compound  symmetry  method  band gap Eg including spin-orbit coupling (r2SCAN) [eV]
Pb10H10AgN3O5  #148  ML-r2SCAN with spin–orbit coupling  1.56
strontium indium fluoride (SrIn2F8)  #82  ML-r2SCAN with spin–orbit coupling  4.91
Cs2PbPtS4  Amm2  ML-r2SCAN with spin–orbit coupling  1.26
TlBaBiTeO6  F-43m  ML-r2SCAN with spin–orbit coupling  1.47
RbAcN4H8  #15  ML-r2SCAN with spin–orbit coupling  2.73
SnNb2O6  C2/c  ML-r2SCAN with spin–orbit coupling  1.95
C10H9FN2O6  C2  ML-r2SCAN with spin–orbit coupling  3.30
Tc6TlSe8Cl3  #2  ML-r2SCAN with spin–orbit coupling  1.25